Al2AgSb (Cmcm, No. 63) | ML-DFT-r2SCAN | absorption of a small sphere in water (400 to 700 nm): 9.5 μm²/μm³
U2Al5InSn2Ir6 (Cmc2_1, No. 36) | ML-DFT-r2SCAN | absorption of a small sphere in water (400 to 700 nm): 13.9 μm²/μm³
SiAmOS (P-3m1, No. 164) | ML-DFT-r2SCAN | absorption of a small sphere in water (400 to 700 nm): 11.3 μm²/μm³
Y2ZrRu5B2 (P4/mbm, No. 127) | ML-DFT-r2SCAN | absorption of a small sphere in water (400 to 700 nm): 11.9 μm²/μm³
Ag5In2Sn (R-3m, No. 166) | ML-DFT-r2SCAN | absorption of a small sphere in water (400 to 700 nm): 12.1 μm²/μm³
LaAl2 (P6/mmm, No. 191) | ML-DFT-r2SCAN | absorption of a small sphere in water (400 to 700 nm): 14.6 μm²/μm³
Ag3Rh (Pm-3m, No. 221) | ML-DFT-r2SCAN | absorption of a small sphere in water (400 to 700 nm): 20.6 μm²/μm³
MgCr3Ga2Ir7C2 (I-4) | ML-DFT-r2SCAN | absorption of a small sphere in water (400 to 700 nm): 9.8 μm²/μm³
Ba2Zn3Al (Fmmm, No. 69) | ML-DFT-r2SCAN | absorption of a small sphere in water (400 to 700 nm): 33.1 μm²/μm³
WPd5Ni2 (Pbam, No. 55) | ML-DFT-r2SCAN | absorption of a small sphere in water (400 to 700 nm): 9.9 μm²/μm³
Sr6Si4Ni4Mo3Rh5 (P1, No. 1) | ML-DFT-r2SCAN | absorption of a small sphere in water (400 to 700 nm): 15.4 μm²/μm³
MgZn2-type YbMg2 | ML-DFT-r2SCAN | absorption of a small sphere in water (400 to 700 nm): 26.9 μm²/μm³
Mn3SbON3 (R3m, No. 160) | ML-DFT-r2SCAN | absorption of a small sphere in water (400 to 700 nm): 14.6 μm²/μm³
Y4PdZn3 (P4/mmm, No. 123) | ML-DFT-r2SCAN | absorption of a small sphere in water (400 to 700 nm): 20.5 μm²/μm³
TiIn2 (Cmmm, No. 65) | ML-DFT-r2SCAN | absorption of a small sphere in water (400 to 700 nm): 11.9 μm²/μm³
LaAu2Ga3 (P6/mmm, No. 191) | ML-DFT-r2SCAN | absorption of a small sphere in water (400 to 700 nm): 15.6 μm²/μm³
La6B3Ir6Pd4Pt2 (Pm, No. 6) | ML-DFT-r2SCAN | absorption of a small sphere in water (400 to 700 nm): 13.3 μm²/μm³
SrAg4In (Cmmm) | ML-DFT-r2SCAN | absorption of a small sphere in water (400 to 700 nm): 36.9 μm²/μm³
CaNbIrZn (Pmmm, No. 47) | ML-DFT-r2SCAN | absorption of a small sphere in water (400 to 700 nm): 14.3 μm²/μm³
Mg5Rh4In (P4/mmm, No. 123) | ML-DFT-r2SCAN | absorption of a small sphere in water (400 to 700 nm): 22.6 μm²/μm³
SrLaCu2Sb2 (P-3m1, No. 164) | ML-r²SCAN+rVV10 | absorption of a small sphere in water (400 to 700 nm): 14.8 μm²/μm³
BaSr2Ga4 (P3212) | ML-DFT-r2SCAN | absorption of a small sphere in water (400 to 700 nm): 17.8 μm²/μm³
Zr3RhC (Cmcm, No. 63) | ML-DFT-r2SCAN | absorption of a small sphere in water (400 to 700 nm): 16.0 μm²/μm³
YbCu (Pm-3m, No. 221) | ML-DFT-r2SCAN | absorption of a small sphere in water (400 to 700 nm): 29.7 μm²/μm³
Y3PdIr2In2Sn (I-4m2) | ML-DFT-r2SCAN | absorption of a small sphere in water (400 to 700 nm): 15.3 μm²/μm³
TiTa6Mo2 (C2/m, No. 12) | ML-DFT-r2SCAN | absorption of a small sphere in water (400 to 700 nm): 13.4 μm²/μm³
Sr2Hf6Zn3Ga7Ge3 (P4mm, No. 99) | ML-DFT-r2SCAN | absorption of a small sphere in water (400 to 700 nm): 12.0 μm²/μm³
Hf3TiCu8Ni3Au (F-43m, No. 216) | ML-DFT-r2SCAN | absorption of a small sphere in water (400 to 700 nm): 14.9 μm²/μm³
La5SiTe4 (I4/m, No. 87) | ML-r²SCAN+rVV10 | absorption of a small sphere in water (400 to 700 nm): 14.6 μm²/μm³
Mg3Zn2Cd3Pt3 (R3m, No. 160) | ML-DFT-r2SCAN | absorption of a small sphere in water (400 to 700 nm): 23.2 μm²/μm³
Mg14ZnSn (Amm2, No. 38) | ML-DFT-r2SCAN | absorption of a small sphere in water (400 to 700 nm): 5.28 μm²/μm³
Mg3MnAl2Ge2 (Cmm2, No. 35) | ML-DFT-r2SCAN | absorption of a small sphere in water (400 to 700 nm): 8.91 μm²/μm³